Properties predicted by machine learning for known or invented materials (not simulated directly).

Cl3Ge2O7Pr3 in #4, for T = 300 K; ML-r²SCAN; κph with boundary scattering for 100 nm grains 1.22 W m⁻¹ K⁻¹